## film of KPrS₂ (0001) (R3̄m) on Ag₄GeO₄ (101) (P4₂/n)
ML-r²SCAN+rVV10 with HSE06 band edges results
remark: 4f levels left out
E_v(film) - E_v(substrate): -0.04 eV

## NiSr₂TeO₆ (space group No. 146)
ML-r²SCAN+U results
predicted energy band gap: 3.11 eV

## C₆H₆Cl₂VN₂S₂ (100) (space group No. 15), from the bulk band edges
ML-hybrid DFT (HSE06) results
ionization energy: 5.68 eV

## ZnCuSi (space group No. 62), neutral vacancy on the copper sublattice (VCu), Cu-rich conditions
ML-DFT (r2SCAN) results
formation energy: 0.62 eV

## KNbO₃/BaZrO₃ interface, (001) orientation, at the in-plane lattice constant of Ba₀.₅Pb₀.₅SnO₃
an ML model of a dielectric-dependent hybrid + SOC results
remark: this method failed a lab check
E_c(second layer) - E_c(first layer): 2.05 eV

## Li2TlCoO4 (space group I-42m)
ML-r²SCAN+U results
formation energy from the elements: -1.41 eV per atom

## B4AsSb3 (space group P3m1)
ML-hybrid DFT (HSE06) results
predicted energy band gap: 0.93 eV

## Si (100) covered by Y₂Au, with segregated Be
ML-DFT (r2SCAN) results
interface energy E_int: -0.17 J/m2

## PbTiO₃ (100) (P4mm) deposited on RbH (100) (Fm3̄m)
ML-r²SCAN+rVV10 results
remark: this method failed a lab check
work of separation: 1.51 J/m2

## InAlAs₂ (001) covered by HfW₂
ML-DFT (r2SCAN) results
interface energy E_int: 0.61 J/m2

## wurtz-kesterite SnCdAg₂S₄, nitrogen-for-sulfur substitution (NS)
ML-r²SCAN+rVV10 with HSE06 band edges results
remark: further charges may be stable
acceptor level (0/-1) above E_v: 0.71 eV

## amorphous Mg₀.₄₇Al₀.₄₁Ti₀.₁₂Ox
ML-DFT (r2SCAN) results
remark: a learned potential made the glass
per-atom formation energy: -3.01 eV per atom